compound; symmetry; case; theory; remark; result
yttrium scandium hafnium sulfide (YSc₂HfS₆); No. 146; -; ML-r2SCAN meta-GGA; -; E_form -2.09 eV/atom
NaCl-type LiI(100) covered by oP₁₀-CrB₄(100); -; -; ML-r2SCAN+rVV10; this method failed a lab check; ideal work of separation 1.06 J/m^2
TiOs on top of AlGaN₂(0001); -; -; ML-r2SCAN with HSE06 band edges; this method failed a lab check; electron barrier height 0.93 eV
As2 F28 P6 Rb1 Tl3; No. 2; -; ML-r2SCAN meta-GGA; -; effective mass of holes 9.2 m_0
Tl in the Ti matrix (T = 550 K); -; -; ML-r2SCAN meta-GGA; -; free energy of grain boundary segregation -0.34 eV
tetragonal NiF₂(100) covered by face-centered cubic Pd(111); -; -; ML-r2SCAN+rVV10; this method failed a lab check; ideal work of separation 0.82 J/m^2
SiCN:H glass (44 at.% Si, 33 at.% C, 8 at.% N and 15 at.% H, 2.308 g/cc); -; -; ML-r2SCAN+rVV10; a learned potential made the glass; energy of formation 0.01 eV/atom
La6Mg5Sn; Cmmm; -; ML-r2SCAN meta-GGA; -; predicted band gap E_g 0.00 eV
intermetallic BaPdSn; No. 189; -; ML-PBEsol + SOC; -; ρ(300 K) 74 μΩ-cm
single-layer TiS₃ supported on AuAl₂(111); -; -; ML-r2SCAN+rVV10; -; W_ad (unrelaxed) 1.66 J/m^2
Ag1 Ge1 Te3 Tm1; No. 156; -; ML-r2SCAN+rVV10; -; effective mass of holes 0.44 m_0
Cs4Mn4TlBr2Cl11; P-1; -; ML-r2SCAN+U+rVV10; -; effective mass of holes 8.4 m_0
(0001) H1 Li3 Ru3 Zn13 surface; No. 147; -; ML-r2SCAN meta-GGA; -; WF 3.76 eV
P21/c MoO2(10-1) on I4/mmm Sr2ZnN2(001); -; -; ML-r2SCAN+rVV10 with HSE06 band edges; this method failed a lab check; electron barrier height 1.28 eV
Fm-3m LiCl(100) on Fddd Sc2Se3(001); -; -; ML-r2SCAN+rVV10; this method failed a lab check; ideal work of separation 0.49 J/m^2
tetragonal CuGaS₂(110)/α-CaF₂(110) stack; -; -; ML-r2SCAN+rVV10 with HSE06 band edges; -; band offset VBM(CuGaS₂) − VBM(CaF₂) 5.02 eV
bilayer Mn2FeSe4; -; -; ML-r2SCAN+rVV10; this method failed a lab check; W_sep 0.440 J/m^2
Al2 Be4 Cd1 Cu2 Ge8 S1; No. 12; -; ML-r2SCAN meta-GGA; -; electronic part of the relative permittivity at the r²SCAN level 16.2
Bi(0001) coating on KCl(110); -; -; ML-r2SCAN+rVV10 with HSE06 band edges; -; electron barrier height 3.19 eV
Hf₂Ni on top of CdTe(001); -; -; ML-r2SCAN with HSE06 band edges; this method failed a lab check; electron barrier height 0.41 eV
Cr4Si3O12; P-1; -; ML-r2SCAN+rVV10; -; average electron effective mass 10.6 m_0
(112̄0) scandium iodate surface; No. 148; from the bulk band edges; ML-HSE06 hybrid DFT; -; ionization potential (IP) 8.34 eV
copper niobate; No. 14; -; ML-r2SCAN meta-GGA; -; average electron effective mass 8.9 m_0
F-43m ZnSe(100) on I-42d CdGeAs2(100); -; -; ML-r2SCAN+rVV10 with HSE06 band edges; -; band offset VBM(ZnSe) − VBM(CdGeAs₂) -0.82 eV
a-HfO₂ with a LaIn overlayer; -; -; ML-r2SCAN meta-GGA; "a learned potential made the glass; this method failed a lab check"; effective metal work function 3.30 eV
(110) intermetallic YNiCuSn surface; No. 216; -; ML-r2SCAN meta-GGA; -; WF 3.49 eV
intermetallic Ba₃Ga₂Sn₂; No. 71; neutral tin vacancy defect (Vac_Sn), under tin-rich conditions; ML-r2SCAN meta-GGA; -; E_f 2.41 eV
Cl3 Hg1 Sb1 Zn2; No. 25; -; ML-r2SCAN+rVV10, without spin-orbit coupling; -; average electron effective mass 0.233 m_0
Cu5AlTe4; I-42m; -; ML-r2SCAN+rVV10; -; shear elastic modulus 29.6 GPa
(213̄1) Pt3 Sb1 Zn2 surface; No. 191; -; ML-r2SCAN meta-GGA; -; WF 4.75 eV
Ti2VFe3; P4/mmm; (110) surface; ML-r2SCAN meta-GGA; -; WF 4.42 eV
beryllium zinc tin arsenide (BeZnSn₂As₄); No. 82; -; ML-DD-RSH-CAM with spin-orbit coupling; -; predicted band gap E_g 1.04 eV